| compound | space group | theory | result |
|---|---|---|---|
| V2Ir3 | P21/m | ML-DFT-r2SCAN | current spin polarization 4 % |
| GeRuF₆ | R3̄, no. 148 | ML-r²SCAN+U shifted to the HSE06 gap | photon energy hν at the 10 per micron onset of direct absorption 4.30 eV |